Calculated results with some random noise added

formula	space group	case	theory	result
monoclinic ZrO2	P21/c	Ge on the Zr site next to substitutional Hf on the Zr sublattice	approximate HSE06	fixed-charge binding energy for Ge_Zr(-2) + Hf_Zr(0) → Ge_Zr–Hf_Zr(-2) 0.14 eV
ferroelectric orthorhombic HfO2	-	single H interstitial as a nearest neighbour of one O atom in an interstitial position	approximate HSE06	binding energy (positive if they attract) (H_i(-1) + O_i(-2) → H_i–O_i(-3)) -0.24 eV
alpha-Al2O3	-	Ti_Al-Y_Al complex	approximate HSE06	0/-1 level relative to the VBM 6.18 eV
4H-SiC	-	B occupying one C site with interstitial H as its nearest neighbour	approximate HSE06	pair binding energy for a Fermi level at mid-gap 1.73 eV